These calculated values have been blurred a little, so none is exact.

The binding energy (positive if they attract) (Fermi level at mid-gap) for a missing Ti atom complexed with H at an interstitial site in rutile TiO2 (remark: sensitive to the host's soft mode), according to approximate HSE06 hybrid DFT, is about 0.39 eV.
Question: For S on Si's site next to interstitial C in diamond cubic Si (Fd-3m) (remark: S_Si–C_i(0) can rearrange into a lower defect; S_Si–C_i(0) has rearranged away from the named sites; S_Si–C_i can rearrange into a lower defect), what is the binding energy (positive if they attract) (S_Si(0) + C_i(0) → S_Si–C_i(0)) in approximate r2SCAN meta-GGA? Answer: 2.05 eV.
What does approximate PBE0 give for the binding energy (positive if they attract) (S_O(+4) + v_O(+2) → S_O–v_O(+6)) of a S-for-O substitution complexed with a missing O atom in monoclinic HfO2 (remark: S_O–v_O(+6) is lower with its parts further apart; S_O–v_O(+6) has rearranged away from the named sites; S_O–v_O(+6) may not be converged; the host may rearrange around S_O–v_O(+6); a level of S_O–v_O may be missing)? about -0.7 eV.
Checked the approximate HSE06 hybrid DFT binding energy (positive if they attract) (Fermi level at the host's own trapped hole's level) for a vacancy of Ti next to interstitial H in tetragonal SrTiO3 (I4/mcm) (remark: sensitive to the host's soft mode; the perfect host can distort, which the reference lacks; the host may rearrange around v_Ti–H_i(+1); the host may rearrange around v_Ti(0); v_Ti can rearrange into a lower defect) and got about 1.3 eV.
For a system consisting of a F-for-O substitution complexed with a P-for-Si substitution in Si2N2O (Cmc21), the approximate PBE0 binding energy (positive if they attract) (F_O(-1) + P_Si(-1) → F_O–P_Si(-2)) is about 1.08 eV.
System: a C-for-O substitution complexed with a missing O atom in monoclinic Ga2O3; functional: approximate HSE06 hybrid DFT; binding energy (positive if they attract) (C_O(0) + v_O(0) → C_O–v_O(0)): 0.95 eV.
With approximate HSE06 hybrid DFT, the binding energy (positive if they attract) (Fermi level at mid-gap) for a Ge-for-Ga substitution complexed with a missing Ga atom in beta-Ga2O3 (remark: the host may rearrange around v_Ga(-2); v_Ga can rearrange into a lower defect) is about 1.9 eV.
If approximate PBE0 is used for a Ca-for-Al substitution complexed with a Ca-for-Al substitution in sapphire (Al2O3) (remark: the host may rearrange around Ca_Al–Ca_Al(+2)), the resulting binding energy (positive if they attract) (Ca_Al(+1) + Ca_Al(+1) → Ca_Al–Ca_Al(+2)) is 0.6 eV.
The table lists the approximate r2SCAN meta-GGA binding energy (positive if they attract) (P_Si(-1) + P_Si(-1) → P_Si–P_Si(-2)) for a P-for-Si substitution complexed with a P-for-Si substitution in zircon (ZrSiO4) as about -0.3 eV.
The approximate r2SCAN meta-GGA functional places the binding energy (positive if they attract) (Al_Zn(+1) + Si_Zn(+2) → Al_Zn–Si_Zn(+3)) for Al on Zn's site next to Si on Zn's site in wurtzite ZnO (P63mc) at -1.08 eV.
For B on C's site next to a vacancy of Si in 4H-SiC (P63mc) (remark: B_C–v_Si can rearrange into a lower defect; v_Si can rearrange into a lower defect), approximate HSE06 hybrid DFT gives the binding energy (positive if they attract) (B_C(-1) + v_Si(-2) → B_C–v_Si(-3)) as about -0.05 eV.
For the binding energy (positive if they attract) (Fermi level at the conduction band's bottom) of a missing Zn atom complexed with a missing Zn atom in zinc-blende ZnS (F-43m) (remark: v_Zn–v_Zn(-4) is lower with its parts further apart; v_Zn–v_Zn(-4) may not be converged; v_Zn–v_Zn can rearrange into a lower defect), approximate HSE06 hybrid DFT yields -2.19 eV.
Checked the approximate PBE0 binding energy (positive if they attract) (Ca_Zr(0) + Hf_Zr(0) → Ca_Zr–Hf_Zr(0)) for Ca on Zr's site next to Hf on Zr's site in monoclinic ZrO2 (P21/c) (remark: the host may rearrange around Ca_Zr–Hf_Zr(0); the host may rearrange around Ca_Zr(0)) and got 0.09 eV.
For Sr on La's site next to a vacancy of Al in rhombohedral LaAlO3 (R-3c) (remark: the host may rearrange around Sr_La–v_Al(+1); a lower state of Sr_La–v_Al(+1) may be missing; the host may rearrange around v_Al(+2); a lower state of v_Al(+2) may be missing), the binding energy (positive if they attract) (Sr_La(-1) + v_Al(+2) → Sr_La–v_Al(+1)) at the approximate HSE06 hybrid DFT level of theory is 0.98 eV.
